Within ML-r2SCAN meta-GGA, V$_2$ScPd$_3$Si$_4$ (P$\bar{4}$m2, #115) is found to have a cohesive energy including spin-orbit coupling of 5.02 eV per atom.
Within ML-r2SCAN meta-GGA, EuPdTeO$_6$ (P2$_1$, #4) is found to have a cohesive energy including spin-orbit coupling of 4.37 eV per atom.
Within ML-r2SCAN meta-GGA, Ca$_2$Pd$_3$CeSb$_4$ (C2/m, #12) is found to have a cohesive energy including spin-orbit coupling of 4.01 eV per atom.
Within ML-r2SCAN meta-GGA, Sc$_4$AgIn$_3$ (I4mm, #107) is found to have a cohesive energy including spin-orbit coupling of 3.68 eV per atom.
Ge$_4$SiIn$_3$ (Pmm2, #25) was studied in ML-r2SCAN meta-GGA, where its cohesive energy including spin-orbit coupling equals 3.27 eV per atom.
La$_3$Pt$_4$Pd$_4$ (I$\bar{4}$3m, #217) was studied in ML-r2SCAN meta-GGA, where its cohesive energy including spin-orbit coupling equals 5.36 eV per atom.
K2Rb2CdSb2 (R-3m) was studied in ML-r²SCAN+rVV10, where its cohesive energy including spin-orbit coupling equals 1.96 eV per atom.
RhCu$_2$Ga (P4/mmm, #123) was studied in ML-r2SCAN meta-GGA, where its cohesive energy including spin-orbit coupling equals 4.27 eV per atom.
BaSrMg2Cu4 (P-6) was studied in ML-r2SCAN meta-GGA, where its cohesive energy including spin-orbit coupling equals 2.85 eV per atom.
Y$_4$SbPTe$_2$ (P2/m, #10) was studied in ML-r²SCAN+rVV10, where its cohesive energy including spin-orbit coupling equals 5.15 eV per atom.
CrTaSi$_4$ (Pmma, #51) was studied in ML-r2SCAN meta-GGA, where its cohesive energy including spin-orbit coupling equals 5.17 eV per atom.
BaPdPt2Ga4 (R-3m) was studied in ML-r2SCAN meta-GGA, where its cohesive energy including spin-orbit coupling equals 4.12 eV per atom.